Estimates from a network trained on simulations for materials that may not exist (not first-principles results)

Task: estimate the ML-r²SCAN+rVV10 result for K₄Pt (Cmce, #64) (remark: probably metallic, and in good metals electrons carry most of the heat).
Answer: minimum phonon thermal conductivity 0.216 W m⁻¹ K⁻¹

Q: What does ML-r2SCAN give for KAgTe₁₄ (Fm-3m, #225) (remark: probably metallic, and in good metals electrons carry most of the heat)?
A: The minimum phonon thermal conductivity is 0.328 W m⁻¹ K⁻¹.

Task: estimate the ML-r2SCAN result for Sc₄NiPd₂Zn (R-3m, #166) (remark: probably metallic, and in good metals electrons carry most of the heat).
Answer: minimum phonon thermal conductivity 0.83 W m⁻¹ K⁻¹

Task: estimate the ML-r2SCAN result for Ba₃Pb₂Si₂ (Immm, #71) (remark: probably metallic, and in good metals electrons carry most of the heat).
Answer: minimum phonon thermal conductivity 0.356 W m⁻¹ K⁻¹

Task: estimate the ML-r2SCAN result for Zr2SnN (R-3m) (remark: probably metallic, and in good metals electrons carry most of the heat).
Answer: minimum phonon thermal conductivity 0.92 W m⁻¹ K⁻¹

Task: estimate the ML-r2SCAN result for La₅Al₂S (R-3m, #166) (remark: probably metallic, and in good metals electrons carry most of the heat).
Answer: minimum phonon thermal conductivity 0.438 W m⁻¹ K⁻¹

Task: estimate the ML-r2SCAN result for La₂Pd₃InGe₄ (P-4m2, #115) (remark: probably metallic, and in good metals electrons carry most of the heat).
Answer: minimum phonon thermal conductivity 0.647 W m⁻¹ K⁻¹

Task: estimate the ML-r2SCAN result for Y₂PdPt (Pmn2₁, #31) (remark: probably metallic, and in good metals electrons carry most of the heat).
Answer: minimum phonon thermal conductivity 0.548 W m⁻¹ K⁻¹

Task: estimate the ML-r2SCAN result for TiYCo₄Pd₄ (P4/mmm, #123) (remark: probably metallic, and in good metals electrons carry most of the heat).
Answer: minimum phonon thermal conductivity 0.96 W m⁻¹ K⁻¹

Task: estimate the ML-r2SCAN result for CdSiN2 (I-42d).
Answer: minimum phonon thermal conductivity 1.67 W m⁻¹ K⁻¹

Q: What does ML-r2SCAN give for Na₂LaSmGa₆O₁₄ (P2₁/c, #14)?
A: The minimum phonon thermal conductivity is 1.17 W m⁻¹ K⁻¹.

Q: What does ML-r²SCAN+rVV10 give for C₁₂H₁₁ClN₄O₂Pd (C2/m, #12)?
A: The minimum phonon thermal conductivity is 0.830 W m⁻¹ K⁻¹.

Q: What does ML-r2SCAN give for Nb₂FeVIr₂Zn₂ (P-4m2, #115) (remark: probably metallic, and in good metals electrons carry most of the heat)?
A: The minimum phonon thermal conductivity is 0.93 W m⁻¹ K⁻¹.

Q: What does ML-r²SCAN+rVV10 give for PdIrSe₄ (P2/m, #10) (remark: probably metallic, and in good metals electrons carry most of the heat)?
A: The minimum phonon thermal conductivity is 0.572 W m⁻¹ K⁻¹.

Q: What does ML-r2SCAN give for Sr₄Cu₂Ag₃Pt₉ (Cmmm, #65) (remark: probably metallic, and in good metals electrons carry most of the heat)?
A: The minimum phonon thermal conductivity is 0.607 W m⁻¹ K⁻¹.

Q: What does ML-r2SCAN give for AcScMoO6 (P312)?
A: The minimum phonon thermal conductivity is 1.09 W m⁻¹ K⁻¹.

Q: What does ML-r2SCAN give for YCu6Al2 (P4/mmm) (remark: probably metallic, and in good metals electrons carry most of the heat)?
A: The minimum phonon thermal conductivity is 0.94 W m⁻¹ K⁻¹.

Task: estimate the ML-r2SCAN result for AlBTeO₄ (C2/m, #12).
Answer: minimum phonon thermal conductivity 1.32 W m⁻¹ K⁻¹

Q: What does ML-r2SCAN give for BaPdGa₂Li (I4mm, #107) (remark: probably metallic, and in good metals electrons carry most of the heat)?
A: The minimum phonon thermal conductivity is 0.484 W m⁻¹ K⁻¹.

Task: estimate the ML-r2SCAN result for ZnHgPb₂F₁₂ (R-3, #148).
Answer: minimum phonon thermal conductivity 0.564 W m⁻¹ K⁻¹

Task: estimate the ML-r2SCAN result for Mn₂VAs₁₂Pd₉ (Pm, #6) (remark: probably metallic, and in good metals electrons carry most of the heat).
Answer: minimum phonon thermal conductivity 0.740 W m⁻¹ K⁻¹

Task: estimate the ML-r²SCAN+rVV10 result for Lu₄Te₄AsPt₃ (Fm-3m, #225) (remark: probably metallic, and in good metals electrons carry most of the heat).
Answer: minimum phonon thermal conductivity 0.473 W m⁻¹ K⁻¹

Q: What does ML-r2SCAN give for LaMgPtSn (Cmc2₁, #36) (remark: probably metallic, and in good metals electrons carry most of the heat)?
A: The minimum phonon thermal conductivity is 0.530 W m⁻¹ K⁻¹.

Task: estimate the ML-r2SCAN result for YCuZn₁₁ (R3m, #160) (remark: probably metallic, and in good metals electrons carry most of the heat).
Answer: minimum phonon thermal conductivity 0.96 W m⁻¹ K⁻¹